# Surrogate-model predictions for known or invented materials (not calculations)

| Compound | Space group | Method | Nitrogen adsorption energy calculated with the r²SCAN functional [eV] |
|---|---|---|---|
| LaAu2Zn6 (001) surface | P4/mmm, #123 | ML-DFT (r2SCAN) | -0.54 |